Surrogate-model predictions

cubic Y2C3(110) with a rhombohedral Ni3Se2(01-12) overlayer was studied in ML-predicted r2SCAN+rVV10, where its work of separation equals 2.11 J/m².
hexagonal Ta2GaC(0001) with a cubic NdMg2(111) overlayer was studied in ML-predicted r2SCAN+rVV10, where its work of separation equals 3.17 J/m².
Within ML-predicted r2SCAN+rVV10, orthorhombic NiB(010) with a cubic SrPd2(111) overlayer is found to have a work of separation of 2.27 J/m².
Within ML-predicted r2SCAN+rVV10, Pm-3m HoMg(100) on P63/m Si3N4(10-10) (remark: this method failed a lab check: work of separation) is found to have a work of separation of 3.45 J/m².
Within ML-predicted r2SCAN+rVV10, cubic Nb3Au(110) with an orthorhombic V2C(010) overlayer is found to have a work of separation of 5.06 J/m².
Within ML-predicted r2SCAN+rVV10, Fm-3m SrF2(110) on Pm-3m TlBr(110) is found to have a work of separation of 0.64 J/m².
Within ML-predicted r2SCAN+rVV10, P63/mcm Ti5Si3(0001) on Im-3m Mo(100) is found to have a work of separation of 4.33 J/m².
tetragonal Ta4N5(100) with a hexagonal VB2(10-11) overlayer was studied in ML-predicted r2SCAN+rVV10, where its work of separation equals 2.46 J/m².
tetragonal MoSi2(101) with a hexagonal NbB2(10-11) overlayer was studied in ML-predicted r2SCAN+rVV10, where its work of separation equals 3.76 J/m².
Within ML-predicted r2SCAN+rVV10, cubic NdS(100) with an orthorhombic Cr3C2(100) overlayer is found to have a work of separation of 2.38 J/m².
Within ML-predicted r2SCAN+rVV10, tetragonal ZnP2(001) with an orthorhombic Ni2Ge(001) overlayer (remark: this method failed a lab check: work of separation) is found to have a work of separation of 2.16 J/m².
monoclinic Nb2Se(001) with a cubic Pb(100) overlayer was studied in ML-predicted r2SCAN+rVV10, where its work of separation equals 0.84 J/m².